Approximate values from a learned model for real and hypothetical materials:

Calculations on a single tungsten impurity atom in gold (Au) with ML-r2SCAN yield a solution energy relative to the elemental solute of 2.4 eV.
Calculations on SrY₂Si₂S₈ [Cc, No. 9] with ML-r2SCAN+rVV10 yield a bulk modulus B of 46 GPa.
With ML-PBEsol, we obtain for the (10-14) surface plane of Ac₆Mo₄As₉Ru₂ [R-3m, No. 166] a specific surface energy of 1.0 J m⁻².
Calculations on Ho2ScOsB8 [Pmc21] with ML-r2SCAN (remark: 4f levels left out) yield a predicted VBM–CBM gap of 0.0 eV.
With ML-r2SCAN, we obtain for the (01-13) surface of Ni2Mg [P-3m1] a work function φ of 4.1 eV.
With ML-r2SCAN+rVV10, we obtain for W (110)/orthorhombic perovskite-type LaInO₃ (001) (remark: this method failed a lab check) a work of separation of 2.8 J m⁻².
Calculations on a single silver impurity atom in antimony (Sb) [Cmce, No. 64] with ML-r2SCAN+rVV10 yield a solution energy relative to the elemental solute of 0.8 eV.
With ML-r2SCAN, we obtain for SrLaIn₆ [P6₃/m, No. 176] a bulk modulus B of 43 GPa.
Calculations on non-crystalline ZrBaOxNy (Zr:Ba = 67:33, O:N = 27:73) with ML-r2SCAN+rVV10 (remark: a learned potential made the glass) yield a density ρ of 5.3 g/cm³.
Calculations on LiYC3Te2 [C2/m] with ML-r2SCAN yield a plasma frequency of 2.8 eV.
With ML-r2SCAN, we obtain for Th3P2N2 [C2/m] an effective mass of a hole (m*h) of 0.8 m0.
With ML-DD-RSH-CAM, we obtain for substitutional zinc on the lithium site in lithium orthoborate (Li₃BO₃) [Pnma, No. 62] (remark: further charges may be stable) a trap level Et − Ev (1+/0) of 7.9 eV.
With an ML model of a learned potential, we obtain for non-crystalline Si₀.₃₈As₀.₁₃Te₀.₄₉ a density ρ of 4.2 g/cm³.
Calculations on monolayer GeSe on Fe(100) with ML-r2SCAN+rVV10 with HSE06 band edges (remark: this method failed a lab check) yield a Schottky barrier to the conduction band of 0.9 eV.
With ML-r2SCAN, we obtain for amorphous As71La29 oxynitride with 21% N (remark: a learned potential made the glass) a form. energy of -2.1 eV/atom.
Calculations on the (10-12) surface plane of ScTa₂Re₂C₄ [P-3m1, No. 164] with ML-r2SCAN yield a work function φ of 4.0 eV.
With ML-r2SCAN, we obtain for dysprosium disilicate (Dy₂Si₂O₇) [Fd-3m, No. 227] an elastic shear modulus of 147 GPa.
With ML-r2SCAN+rVV10, we obtain for amorphous Ge63Al15S22 (remark: a learned potential made the glass) an energy of formation from the elements of -0.2 eV/atom.
Calculations on caesium oxide (Cs₂O) [Fddd, No. 70] with ML-HSE06 yield a predicted VBM–CBM gap of 2.1 eV.
Calculations on the (111) surface of MnSc2S4 [Fd-3m] (from the bulk band edges) with ML-HSE06 yield an E_vac − E_VBM of 5.7 eV.
Calculations on non-crystalline Si₀.₆₉Ge₀.₂₃Sc₀.₀₈O₁.₉₆ with ML-r2SCAN+rVV10 (remark: a learned potential made the glass) yield an energy of formation from the elements of -2.7 eV/atom.
With an ML model of a dielectric-dependent hybrid + spin-orbit coupling, we obtain for the β-AlGaO₃–β-Ga₀.₅Al₁.₅O₃ heterointerface (substrate: β-Ga₂O₃(001)) (remark: this method failed a lab check) a valence band offset Ev(β-AlGaO₃) − Ev(β-Al₁.₅Ga₀.₅O₃) of 0.2 eV.
Calculations on MgPd₃Se₄ [I-42m, No. 121] with ML-r2SCANh yield an electronic dielectric constant of 12.
Calculations on non-crystalline SiAlBOxNy (Si:Al:B = 80:12:8, O:N = 64:36) with ML-r2SCAN (remark: a learned potential made the glass) yield a DC dielectric constant of 5.7.
Calculations on substitutional lithium on the calcium site in Ca₅HgO₆ [C2/m, No. 12] with ML-r2SCAN with HSE06 band edges (remark: further charges may be stable) yield a trap level Et − Ev (1+/0) of 0.4 eV.
With ML-r2SCAN+rVV10, we obtain for CsSc₂Cl₇ [P2₁/m, No. 11] a bulk modulus B of 19 GPa.
Calculations on amorphous Si44Ga33Sn23 oxide with ML-r2SCAN+rVV10 (remark: a learned potential made the glass) yield an energy of formation from the elements of -2.3 eV/atom.
With ML-r2SCAN+rVV10, we obtain for Ge₅HN₇ [P2₁/c, No. 14] a formation energy of -0.1 eV/atom.
With ML-r2SCAN+U, we obtain for LaCr₃Hg₆O₁₄ [I4/mmm, No. 139] an effective mass of electrons of 4 m0.
Calculations on a neutral beryllium vacancy defect in Sr₈Be₈AsP₇F₈ [C2/m, No. 12] (under beryllium-rich conditions) with ML-r2SCAN yield a formation energy E_f of 1.9 eV.
With ML-r2SCAN, we obtain for Hf4AuInC2 [P4/mmm] a predicted VBM–CBM gap of 0.0 eV.
With ML-RPBE, we obtain for the (11-20) surface plane of LaMn₉Ga₄Pd₃Pt₆ [R-3m, No. 166] a RPBE adsorption energy of OH of -1.0 eV.